Learned estimates of DFT results for possibly hypothetical materials

We ran an ML model of a dielectric-dependent hybrid with spin–orbit coupling on the sodium antimonate/LaAlxSc1−xO3 (x = 0.5) interface, strained to SrZr0.5Sn0.5O3 (001) (remark: this method failed a lab check) and found that its hole barrier from the first layer into the second is -0.4 eV. We ran an ML model of a dielectric-dependent hybrid with spin–orbit coupling on the lead metagermanate/SrHfxTi1−xO3 (x = 0.5) interface, strained to CaHfO3 (001) (remark: this method failed a lab check) and found that its hole barrier from the first layer into the second is 1.0 eV. When the SrxPb1−xHfO3 (x = 0.5)/BaHfxGe1−xO3 (x = 0.75) interface, strained to Sr0.5Ca0.5SnO3 (001) is calculated with an ML model of a dielectric-dependent hybrid with spin–orbit coupling (remark: this method failed a lab check), the hole barrier from the first layer into the second is 1.2 eV. When the BaZrxTi1−xO3 (x = 0.75)/KTaxNb1−xO3 (x = 0.75) interface, strained to KSbO3 (001) is calculated with an ML model of a dielectric-dependent hybrid with spin–orbit coupling (remark: this method failed a lab check), the hole barrier from the first layer into the second is 0.0 eV.